Properties predicted by machine learning for materials that may not exist.

Task: estimate the ML-BEEF-vdW, on RPBE's structures result for the (100) surface of Ti2VPt9 [P4/mmm].
Answer: BEEF-vdW-computed energy of adsorption for OH -1.10 eV

Task: estimate the ML model of the study of adsorption in HSE06 (starting from r2SCAN's structures) result for the (0001) surface of Re3O [P6322].
Answer: ΔE_H* (HSE06) -0.81 eV

Task: estimate the ML-BEEF-vdW, on RPBE's structures result for the (112) surface plane of tetragonal V3MnFe2 intermetallic [P4/mmm].
Answer: ΔE_ads of N* (DFT, BEEF-vdW) -2.06 eV

Task: estimate the ML-RPBE result for the (111) surface plane of orthorhombic AcPd2Tl intermetallic [Pmma].
Answer: RPBE adsorption energy of H -0.21 eV

Q: What does ML-r2SCAN give for the (101) surface plane of tetragonal V5Ga4 intermetallic [P4_12_12]?
A: The ΔE_ads(OH) at the r²SCAN level is -1.97 eV.

Task: estimate the ML-RPBE result for the (001) surface plane of tetragonal thulium platinum silicide (TmPt2Si2) [I4/mmm].
Answer: RPBE adsorption energy of N -0.90 eV

Task: estimate the ML-r2SCAN result for the (001) surface of CuScW2O8 [P2/c].
Answer: ΔE_ads(CO) at the r²SCAN level -1.04 eV

Task: estimate the ML-r2SCAN result for the (010) surface plane of orthorhombic Ba6Pd intermetallic [Pnma].
Answer: r2SCAN-calculated hydrogen adsorption energy ΔE_H -0.77 eV

Task: estimate the ML-BEEF-vdW, on RPBE's structures result for the (10-10) surface plane of hexagonal Hf2Ta2Mn3 intermetallic [P6/mmm].
Answer: ΔE_ads of H* (DFT, BEEF-vdW) -0.95 eV

Task: estimate the ML-RPBE result for the (023) surface plane of orthorhombic iron gallium silicide (Fe3Ga2Si4) [Cmcm].
Answer: RPBE-calculated adsorption energy E_ads for OH -0.70 eV

Q: What does ML-r2SCAN give for the (001) surface plane of tetragonal Ca3ScZn8In10 intermetallic [P4/n]?
A: The ΔE_ads(OOH) at the r²SCAN level is 2.37 eV.

Q: What does ML-RPBE give for the tetragonal Ni5SiAs (102) surface [P4/mmm]?
A: The RPBE adsorption energy of H is -0.69 eV.

Q: What does ML-RPBE give for the (010) surface of Hf2Ti3Ge4 [P21/c]?
A: The RPBE adsorption energy of H is -0.77 eV.

Task: estimate the ML-RPBE result for the cubic NiSbSe (100) surface [P2_13].
Answer: RPBE adsorption energy of C 4.16 eV

Task: estimate the ML model of the study of adsorption in HSE06+D4 (starting from r2SCAN's structures) result for the orthorhombic Dy5VNiTeRh (100) surface [Cmce].
Answer: ΔE_ads of H (HSE06-D4) -1.02 eV

Q: What does ML-r2SCAN give for the (10-1) surface plane of monoclinic Y3MgFe intermetallic [C2/m]?
A: The ΔE_ads(CO) at the r²SCAN level is -2.83 eV.